| formula | functional | VBO (ZnSe − LiCoO2) [eV] |
|---|---|---|
| F-43m ZnSe(110) on R-3m LiCoO2(0001), fit 2 | ML-r2SCAN+rVV10 with HSE06 band edges | -0.94 |